A fitted model's guesses for possibly hypothetical materials:

| Formula | Space group | Theory | Result |
|---|---|---|---|
| TiPdP | Pnma | ML-r2SCAN | product of resistivity and electron mean free path along the most favourable axis 21 ×10⁻¹⁶ Ω m² |
| orthorhombic F₆PdTh | Cmme, #67 | ML-r²SCAN shifted to the HSE06 gap | νd 40 |
| RbCs2OCl | P-1 | ML-r²SCAN+rVV10 shifted to the HSE06 gap | birefringence at 589 nm 0.07 |
| hexagonal AuLa₆Sn₂ | P-62m, #189 | ML-r2SCAN | transverse elastic wave velocity vt 1.6 km/s |
| Ag₃AsSe₃ (11-20) [R3c] with a CoAsS (010) [Pca2₁] overlayer | - | ML-r²SCAN+rVV10 with HSE06 band edges | conduction band offset of CoAsS with respect to Ag₃AsSe₃ -0.3 eV |
| hexagonal C₃Ga₅N | P6₃mc, #186 | ML-r2SCAN | effective longitudinal optical phonon frequency 68 meV |
| CaPuS3 | Pnma | ML-r²SCAN+rVV10 | volume per atom 24 A^3/atom |
| tetragonal AlBa₂Ga₃Ge₄ | P-4m2, #115 | ML-r2SCAN | interband part of Im ε(ω) at a photon energy of 2 eV 22 |